{"compound": "rhombohedral BaMnF₆", "space_group": "R3̄m", "system": "H interstitial defect, in the growth that favours it most", "method": "ML-r2SCAN with HSE06 band edges", "remark": "further charges may be stable", "formation energy with Fermi level in mid gap [eV]": 0.13}
{"compound": "trigonal indium phosphate", "space_group": "P3₁21", "method": "ML-r²SCAN", "shear modulus [GPa]": 20.1}
{"compound": "cubic GeSi₇", "space_group": "P4̄3m", "system": "Ga atom occupying a Ge lattice site", "method": "ML-DD-RSH-CAM", "remark": "further charges may be stable", "transition level above valence band (0/-1) [eV]": 0.03}
{"compound": "SrGa2Te2O2", "space_group": "Cccm", "method": "ML-HSE", "predicted band gap [eV]": 2.04}
{"compound": "bilayer of Sb₂Te₂S", "method": "ML-r2SCAN+rVV10", "remark": "this method failed a lab check", "work of separation [J/m²]": 0.308}
{"compound": "orthorhombic Y₁₃C₆₆", "space_group": "Immm", "method": "ML-LDA", "bulk modulus [GPa]": 152}
{"compound": "orthorhombic CaRuZn", "space_group": "Imma", "method": "ML-r²SCAN", "predicted band gap [eV]": 0.00}
{"compound": "tetragonal AlTiNbO₆", "space_group": "P4₂nm", "method": "ML-r²SCAN", "hole mass [m_e]": 1.73}
{"compound": "cubic Th₆AlSb₈As", "space_group": "I4̄3d", "method": "ML-r2SCANh", "predicted band gap [eV]": 0.64}
{"compound": "InAlAs (68.75% In)/AlAsP (87.5% P) heterojunction, pseudomorphic on Al₀.₄₃₇₅Ga₀.₅₆₂₅As(001)", "method": "ML-HSE06 + SOC", "remark": "this method failed a lab check", "hole barrier from the first layer into the second [eV]": 0.90}
{"compound": "orthorhombic SnGeTeSe", "space_group": "Pmc2₁", "method": "ML-r²SCAN", "hole mass [m_e]": 0.292}
{"compound": "PtCoO₂(112̄0) [R3̄m]/CaSe(100) [Fm3̄m] junction", "method": "ML-r2SCAN+rVV10", "remark": "this method failed a lab check", "work of separation [J/m²]": 1.16}
{"compound": "monoclinic Ce₃GeTe₂", "space_group": "C2/m", "method": "ML-r²SCAN", "energy of formation [eV/atom]": -1.47}
{"compound": "(101)-oriented orthorhombic Fe₅Pd₂ surface", "space_group": "Ibam", "method": "ML-r²SCAN", "work function [eV]": 4.31}
{"compound": "In₀.₁₈₇₅Al₀.₈₁₂₅As₀.₁₈₇₅P₀.₈₁₂₅/In₀.₁₂₅Al₀.₈₁₂₅Ga₀.₀₆₂₅P heterojunction, pseudomorphic on InP(001)", "method": "ML-HSE06 + SOC", "remark": "this method failed a lab check", "electron barrier from the first layer into the second [eV]": -0.06}
{"compound": "orthorhombic Mg₂TiCdO₅", "space_group": "Ima2", "method": "ML-r²SCAN", "shear modulus [GPa]": 62}